Source of all values: a machine-learned model estimating the named method's output, not calculations or measurements. Some random noise has been added.

The ML-HSE06 hybrid DFT value of the association energy (neutral defects, > 0 is attractive) for Pd at an interstitial site next to Pd at an interstitial site (Pd(i)–Pd(i)) in silicon (Si) is about 1.2 eV.
Modelling aluminum incorporated on the germanium sublattice complexed with a germanium vacancy in zinc-blende SiGe (ordered alloy) with ML-HSE06 hybrid DFT, one finds that the binding energy (positive if they attract) (between neutral defects) is 1.17 eV.
Next is Mg on Si's site next to interstitial Cr in zinc-blende SiGe (F-43m, an ordered alloy), where ML-HSE06 hybrid DFT puts the binding energy (positive = bound) for neutral defects at about 1.76 eV.
Checked the ML-HSE06 hybrid DFT interstitial trapping energy (energy before capture minus energy after, neutral charge states throughout) for the complex formed when one oxygen atom in an interstitial position joins the Ga3V complex in diamond-cubic Ge and got 2.8 eV.
We report the ML-HSE06 hybrid DFT E_bind (isolated defects minus complex) for neutral defects for Hf(i)-Sn(Ge) in zincblende Si0.5Ge0.5 (an ordered alloy) as 0.9 eV.
When molybdenum at an interstitial site attached to the SiV complex in diamond-cubic Ge (Fd-3m, no. 227) (remark: all defects neutral) is treated with ML-HSE06 hybrid DFT, the binding energy of the added interstitial is 4.1 eV.
Method: ML-HSE06 hybrid DFT; property: E_bind (positive if bound) for neutral defects; structure: the complex formed by substitutional nitrogen and substitutional cobalt in silicon-I; value: about 2.1 eV.
